Surrogate-model predictions

Within surrogate r2SCAN+rVV10, a film of HfO2(111) (Fm-3m) on CaSe(100) (Fm-3m) is found to have an interfacial work of separation of 0.6 J/m². Within surrogate r2SCAN+rVV10, a film of ZrB2(10-11) (P6/mmm) on KPrTe2(0001) (R-3m) (remark: this method failed a lab check: work of separation) is found to have an interfacial work of separation of 0.4 J/m². Within surrogate r2SCAN+rVV10, a film of V2AlC(0001) (P63/mmc) on Ta3N5(001) (Cmcm) (remark: this method failed a lab check: work of separation) is found to have an interfacial work of separation of 4.1 J/m². Ir(001) on TiSi2(111) (C49 structure) was studied in surrogate r2SCAN+rVV10 (remark: this method has passed no lab check, and failed one on pairs that react), where its interfacial work of separation equals 4.7 J/m². Within surrogate r2SCAN+rVV10, a film of La2O3(01-11) (P-3m1) on NdAlO3(10-14) (R-3c) is found to have an interfacial work of separation of 1.4 J/m². Within surrogate r2SCAN+rVV10, a film of Nb2GaC(0001) (P63/mmc) on Co(10-10) (P63/mmc) is found to have an interfacial work of separation of 4.7 J/m². a film of HfO2(110) (Fm-3m) on CaHBr(001) (P4/nmm) was studied in surrogate r2SCAN+rVV10, where its interfacial work of separation equals 0.3 J/m². a film of La(001) on HfO2(111) (baddeleyite type) was studied in surrogate r2SCAN+rVV10 (remark: this method failed a lab check: a work of adhesion's change between two substrates), where its interfacial work of separation equals 1.4 J/m². Im-3m Nb(111) on P-3m1 AgScSe2(0001) was studied in surrogate r2SCAN+rVV10 (remark: this method failed a lab check: work of separation), where its interfacial work of separation equals 2.8 J/m². a film of NbPd3(112) (I4/mmm) on Bi2O2Se(112) (I4/mmm) was studied in surrogate r2SCAN+rVV10 (remark: this method failed a lab check: work of separation), where its interfacial work of separation equals 1.9 J/m². Within surrogate r2SCAN+rVV10, I4/m Ti4O5(001) on Pa-3 MgSe2(100) (remark: this method failed a lab check: work of separation) is found to have an interfacial work of separation of 1.3 J/m². a film of Mg(0001) (P63/mmc) on LaAlO3(11-20) (R-3c) was studied in surrogate r2SCAN+rVV10 (remark: this method failed a lab check: work of separation), where its interfacial work of separation equals 0.9 J/m².